Estimates, from a fitted model

# ML-estimated bulk modulus B [GPa]; ML-estimated heat conductivity [W/(m K)]; ML-estimated highest phonon frequency [wavenumbers]
Pr3FeO, 67 2.2 290
Sr2Mn2Sb2O, 49.4 2.1 390
Rh2GaS, 152 8 370
K3MnVO4, 51 2.0 750
SrPt3As3, 113 11 240
Fe(BrO3)3, 33.0 2.5 890
Ca5Mn8Sb4P6, 55 2.3 340
Au2HfO5, 164 6.6 700
Ni2FeH6, 130 20 1500
Sr3MnPtO7, 134 1.9 650
V3Tl, 135 6.4 260
Rb5H7(S2O9)2, 21.2 0.9 2600
LaCo4P12, 150 9 480
Nb0.61Mo0.39, 207 90 270
Nd2Mn2O7, 185 4.0 680
Cs15RhCl3O5, 14.8 0.53 310